Estimates for ideal, clean interfaces

crystal, functional, remark, interfacial work of separation [J/m^2]
NaCl(110) with a Cu(111) overlayer, surrogate r²SCAN+rVV10, this method failed a lab check: a work of adhesion's change between two substrates, 0.56